Surrogate-model predictions

compound  method  remark  work of separation [J/m²]
NiSi₂ (110) deposited on Si (100)  ML-predicted r²SCAN+rVV10  this method failed a lab check: work of separation  1.7
Bi₂Te₃ (0001) deposited on CrSBr (001)  ML-predicted r²SCAN+rVV10  -  0.2
Fm-3m Ir(111) on Fm-3m Ni(100)  ML-predicted r²SCAN+rVV10  -  5.4
Na(110) on ZnWO4(010) (wolframite structure)  ML-predicted r²SCAN+rVV10  this method failed a lab check: a work of adhesion's change between two substrates  0.9
Re (0001) deposited on Ba₂ZnAs₂ (010)  ML-predicted r²SCAN+rVV10  this method failed a lab check: work of separation  1.4
I41/amd MoB(001) on Fm-3m Pd(110)  ML-predicted r²SCAN+rVV10  -  4.2
β-Co (100) deposited on Zr₃Ge (100)  ML-predicted r²SCAN+rVV10  -  3.8
Ir (111) deposited on Th (111)  ML-predicted r²SCAN+rVV10  -  5
ZrNi₃ (0001) deposited on NbAs₂ (10-1)  ML-predicted r²SCAN+rVV10  -  2.6
FeNi₃ (111) deposited on NdZn (111)  ML-predicted r²SCAN+rVV10  -  3.4
Cu (110) deposited on Tl (10-11)  ML-predicted r²SCAN+rVV10  -  1.8
CuAu (101)–Co-terminated CoSi (111) interface  ML-predicted r²SCAN+rVV10  this method has passed no lab check, and failed one on pairs that react  2.5
P4/nmm ZrS(001) on P6/mmm YCo5(0001)  ML-predicted r²SCAN+rVV10  -  2
Ti (0001) deposited on InTaO₄ (110)  ML-predicted r²SCAN+rVV10  this method failed a lab check: work of separation  3.5
YIr₂ (100) deposited on TiRu (111)  ML-predicted r²SCAN+rVV10  -  4.1
P63/mmc Zr3Al3C5(0001) on P63/mmc AuSn(10-10)  ML-predicted r²SCAN+rVV10  -  2.1
KNdTe₂ (10-14) deposited on GaSe (0001) (P6₃/mmc)  ML-predicted r²SCAN+rVV10  -  0.3
Ti₂AlN (0001) deposited on Cu₂SnTe₃ (101)  ML-predicted r²SCAN+rVV10  -  2.9
YB₆ (111) deposited on AlGaAs₂ (100) [zincblende (110)]  ML-predicted r²SCAN+rVV10  this method failed a lab check: work of separation  1
SrTl (100) deposited on CaAg (001)  ML-predicted r²SCAN+rVV10  -  1.6
NbP (101) deposited on SrS₂ (112)  ML-predicted r²SCAN+rVV10  this method failed a lab check: work of separation  1.7
CaTiSiO₅ (100) deposited on LiI (111)  ML-predicted r²SCAN+rVV10  -  0.6
LaMg (110) deposited on Sr₂Nb₂O₇ (010)  ML-predicted r²SCAN+rVV10  this method failed a lab check: work of separation  2.3
ScB₁₂ (110) deposited on t-ZrO₂ (100)  ML-predicted r²SCAN+rVV10  this method failed a lab check: work of separation  2.8